MoIr [P4/mmm] / ML-DFT (r2SCAN) / bulk modulus B$_0$ 335 GPa